Estimates, from a fitted model

# ML-estimated elastic constant C44 [GPa]; ML-estimated volume modulus [GPa]; ML-estimated characteristic Debye temperature [K]
CeMgIn5 = 31.9, 57, 203
Ta3Si = 100, 210, 283
Li2Y = 9.9, 22, 246
Im-3m Nb0.5Sc0.5 = 32.4, 90, 271
K7Mg2Cl11 = 8.7, 21, 247
VMoW = 89, 260, 385
ErMn4Al8 = 71, 110, 491
Mg3Al2(GeO4)3 = 86, 160, 665
K2PdBr6 = 8.9, 16, 142
Ir0.29Ti0.71 = 41.1, 180, 287
HoB2Fe2N = 111, 200, 507
YV = 27.7, 68, 251
BaNbBrF6 = 15.5, 36, 242
Rh3Sb7 = 60, 120, 295
CeIn6Sn6 = 22.8, 49, 176
NCrTa = 158, 300, 530
GeCoNi = 63, 180, 374
VCoO4 = 63, 90, 515
Ta0.94W0.06 = 83, 210, 265
Fe1.02Sb0.98O4 = 103, 210, 576
Mg0.12Nb0.88CoO3 = 57, 170, 491
Co0.96Ni0.04F2 = 40.2, 110, 425
ScAsO4 = 78, 170, 584
HfMnNi = 77, 140, 325